Task: estimate the ML-r2SCAN+rVV10 with HSE06 band edges result for an O atom occupying an As lattice site (O_As) in SnZnSbAs (Cc, no. 9) (remark: further charges may be stable).
Answer: transition level above valence band (0/-1) 0.11 eV